a-Te-S-In (20 at.% S and 5 at.% In, balance Te) by ML-r2SCAN with HSE06's shift (remark: a learned potential made the glass; this method failed a lab check) => predicted Tauc gap 0.55 eV
a-ZnLaYON (44.8 at.% Zn, 3.6 at.% La, 3.6 at.% Y, 32.1 at.% O and 15.8 at.% N) by ML-r2SCAN with HSE06's shift (remark: a learned potential made the glass; this method failed a lab check) => predicted Tauc gap 2.20 eV
a-TiSiON (19.4 at.% Ti, 18 at.% Si, 38.2 at.% O and 24.4 at.% N) by ML-r2SCAN with HSE06's shift (remark: a learned potential made the glass; this method failed a lab check) => predicted Tauc gap 3.35 eV
amorphous Sb44Zn22Zr21In13 oxide by ML-r2SCAN with HSE06's shift (remark: a learned potential made the glass; this method failed a lab check) => predicted Tauc gap 3.28 eV
a-Se-Ge (26 at.% Ge, balance Se) by ML-r2SCAN with HSE06's shift (remark: a learned potential made the glass; this method failed a lab check) => predicted Tauc gap 1.74 eV
a-SiZrON (33.1 at.% Si, 5.8 at.% Zr, 27.5 at.% O and 33.6 at.% N) by ML-r2SCAN with HSE06's shift (remark: a learned potential made the glass; this method failed a lab check) => predicted Tauc gap 3.73 eV
amorphous lanthanum niobium titanium oxide (Nb/(La+Nb+Ti) = 0.24, Ti/(La+Nb+Ti) = 0.12) by ML-r2SCAN with HSE06's shift (remark: a learned potential made the glass; this method failed a lab check) => predicted Tauc gap 4.65 eV
amorphous yttrium tantalum silicon oxide (Ta/(Y+Ta+Si) = 0.45, Si/(Y+Ta+Si) = 0.08) by ML-r2SCAN with HSE06's shift (remark: a learned potential made the glass; this method failed a lab check) => predicted Tauc gap 5.02 eV
a-Ge-Se-S (43 at.% Se and 14 at.% S, balance Ge) by ML-r2SCAN with HSE06's shift (remark: a learned potential made the glass; this method failed a lab check) => predicted Tauc gap 1.25 eV
amorphous B43Ta35Zr22 oxide by ML-r2SCAN with HSE06's shift (remark: a learned potential made the glass; this method failed a lab check) => predicted Tauc gap 5.01 eV
amorphous Sb37Se63 by ML-r2SCAN with HSE06's shift (remark: a learned potential made the glass; this method failed a lab check) => predicted Tauc gap 1.35 eV
amorphous zirconium aluminum bismuth oxide (Al/(Zr+Al+Bi) = 0.36, Bi/(Zr+Al+Bi) = 0.12) by ML-r2SCAN with HSE06's shift (remark: a learned potential made the glass; this method failed a lab check) => predicted Tauc gap 4.55 eV
a-Se-Lu (36 at.% Lu, balance Se) by ML-r2SCAN with HSE06's shift (remark: a learned potential made the glass; this method failed a lab check) => predicted Tauc gap 2.56 eV
amorphous Ta68Al24Ti4Bi4 oxide by ML-r2SCAN with HSE06's shift (remark: a learned potential made the glass; this method failed a lab check) => predicted Tauc gap 4.62 eV
a-Sb-Se-Ge (48 at.% Se and 4 at.% Ge, balance Sb) by ML-r2SCAN with HSE06's shift (remark: a learned potential made the glass; this method failed a lab check) => predicted Tauc gap 0.83 eV
a-SiLaON (31.6 at.% Si, 6 at.% La, 42.4 at.% O and 19.9 at.% N) by ML-r2SCAN with HSE06's shift (remark: a learned potential made the glass; this method failed a lab check) => predicted Tauc gap 5.19 eV
a-GaLaON (35.1 at.% Ga, 7.2 at.% La, 46.2 at.% O and 11.5 at.% N) by ML-r2SCAN with HSE06's shift (remark: a learned potential made the glass; this method failed a lab check) => predicted Tauc gap 3.43 eV
amorphous Ge68B22La10 oxide by ML-r2SCAN with HSE06's shift (remark: a learned potential made the glass; this method failed a lab check) => predicted Tauc gap 5.10 eV
amorphous Sb61Hf6Te17S16 by ML-r2SCAN with HSE06's shift (remark: a learned potential made the glass; this method failed a lab check) => predicted Tauc gap 0.45 eV
amorphous tantalum titanium gallium oxide (Ta₀.₈₅Ti₀.₁₂Ga₀.₀₃O₂.₄₁) by ML-r2SCAN with HSE06's shift (remark: a learned potential made the glass; this method failed a lab check) => predicted Tauc gap 4.52 eV
amorphous Si51Al49 oxynitride with 71% N by ML-r2SCAN with HSE06's shift (remark: a learned potential made the glass; this method failed a lab check) => predicted Tauc gap 4.68 eV
amorphous titanium tantalum zirconium oxide (Ta/(Ti+Ta+Zr) = 0.33, Zr/(Ti+Ta+Zr) = 0.27) by ML-r2SCAN with HSE06's shift (remark: a learned potential made the glass; this method failed a lab check) => predicted Tauc gap 4.29 eV
amorphous P30Sb3Se30Te37 by ML-r2SCAN with HSE06's shift (remark: a learned potential made the glass; this method failed a lab check) => predicted Tauc gap 0.89 eV
a-Zr-Si-Ti-O (cation ratio Zr:Si:Ti = 53:34:13) by ML-r2SCAN with HSE06's shift (remark: a learned potential made the glass; this method failed a lab check) => predicted Tauc gap 4.58 eV